# Learned estimates of DFT results (not first-principles results)

Calculations on amorphous Mo42Sn30In28 oxide with ML-r2SCAN+rVV10 (remark: a learned potential made the glass) yield a mass density (ρ) of 6.05 g/cm3.
With ML-r2SCAN+rVV10, we obtain for amorphous Zn$_{0.78}$Mg$_{0.13}$Ga$_{0.09}$O$_{x}$ (remark: a learned potential made the glass) a mass density (ρ) of 5.15 g/cm3.
Calculations on amorphous Ge28Te69Se3 with ML-r2SCAN+rVV10 (remark: a learned potential made the glass) yield a mass density (ρ) of 5.35 g/cm3.
Calculations on amorphous Ta$_{0.51}$Na$_{0.49}$ with ML-r2SCAN+rVV10 (remark: a learned potential made the glass) yield a mass density (ρ) of 6.24 g/cm3.
With ML-r2SCAN+rVV10, we obtain for amorphous Te$_{0.62}$Si$_{0.31}$Sb$_{0.07}$ (remark: a learned potential made the glass) a mass density (ρ) of 4.51 g/cm3.
Calculations on amorphous Ti$_{0.39}$Al$_{0.38}$Hf$_{0.23}$O$_{1.81}$ with ML-r2SCAN+rVV10 (remark: a learned potential made the glass) yield a mass density (ρ) of 5.21 g/cm3.
Calculations on amorphous Al75B16Ni9 with ML-r2SCAN (remark: a learned potential made the glass) yield a mass density (ρ) of 3.60 g/cm3.
With ML-r2SCAN+rVV10, we obtain for amorphous TiTeZrO$_{x}$ (Ti:Te:Zr = 58:23:19) (remark: a learned potential made the glass) a mass density (ρ) of 4.64 g/cm3.